{"formula": "Ag2SnTeS2", "sg": "Imm2, #44", "case": "neutral vacant S site (Va_S), S-rich regime", "xc": "ML-DFT (r2SCAN)", "formation energy E_f [eV]": 1.21}
{"formula": "Sr4Mg2As2S3", "sg": "P-3m1, #164", "case": "neutral vacant S site (Va_S), S-rich regime", "xc": "ML-r2SCAN+rVV10", "formation energy E_f [eV]": 5.47}
{"formula": "Nb3O2", "sg": "C2/m, #12", "case": "neutral vacant O site (Va_O), O-rich regime", "xc": "ML-DFT (r2SCAN)", "formation energy E_f [eV]": 4.93}
{"formula": "ZrCu4Sn8", "sg": "I4/mmm", "case": "neutral Cu vacancy, Cu-rich", "xc": "ML-DFT (r2SCAN)", "formation energy E_f [eV]": -0.13}